We used a machine-learned model to estimate what the named method would give for every value below; these are not calculations or measurements. Some random noise has been added.

With surrogate HSE06, the binding energy (energy released when two neutral defects form a neutral pair) for a complex of the Au_i defect and a single Ti interstitial at nearest-neighbour separation in zinc-blende CdTe is 1.8 eV.
[surrogate r2SCAN+rVV10] The relaxed film-substrate work of separation for YOF(0001) (rhombohedral oxyfluoride structure) covered first with 8.9 atoms/nm² of H and then with CuAu(101) (remark: this method failed a lab check: a work of adhesion's change between two substrates) is 0.56 J/m².
In the case of the Cr interstitial added to a monovacancy with three Mg substituted in its first shell in silicon, the incremental binding energy (separate cluster and interstitial minus the combined complex, all neutral) from surrogate HSE06 is 1.8 eV.
The entry for an interstitial W atom at the amorphous HfTiO4/Si(001) interface (remark: an idealized interface; a learned potential made the glass) records the surrogate r2SCAN interfacial segregation energy as 0.30 eV.
For a system consisting of a complex of a single Sc adatom and C occupying one S site at nearest-neighbour separation in monolayer WS2, the surrogate HSE06 binding energy (energy released when two neutral defects form a neutral pair) is 3.8 eV.
In the surrogate HSE06 description of Ge containing the Cr interstitial and one Nb atom in an interstitial position as nearest neighbours, the neutral binding energy (referenced to the two isolated neutral defects, positive if pairing is favoured) is about 1.3 eV.
Our surrogate HSE06 estimate of the neutral-pair binding energy for the nearest-neighbour configuration of the La-on-Si substitution and Ag substituting for Si in SiGe (F-43m) is about 1.1 eV.
The value we adopt for the surrogate r2SCAN relaxed work of separation of the Al(111)/ε-TaN-type TaN(11-20) stack with 6.1 atoms of N per square nanometre between the layers (remark: not checked against measurements) is 1.9 J/m².
For Sn on the Si sublattice at the ScRh (relaxed from COD 2310892)/SiGe(110) interface (remark: an idealized interface), the surrogate r2SCAN interfacial segregation energy is -0.6 eV.
Surrogate HSE06 puts the pair binding energy for an empty Be lattice site and a single Li atom replacing Be on neighbouring sites in wurtzite BeO (remark: all defects neutral) at about 0.41 eV.
Surrogate HSE06 pair dissociation energy (energy needed to split the neutral pair into isolated neutral defects) for the 1NN complex of one Bi atom in place of a host O atom with one Ag atom in an interstitial position in CeO2: 2.0 eV.
The predicted neutral binding energy (referenced to the two isolated neutral defects, positive if pairing is favoured) for the first-neighbour pair formed by interstitial S and substitutional W in Ge, using surrogate HSE06, is about 1.1 eV.
Modelling the nearest-neighbour pair of F occupying one O site and a single Cu interstitial in LaAlO3 (R-3c) with surrogate HSE06, one finds that the binding energy (separated minus paired, all defects neutral) is 0.1 eV.
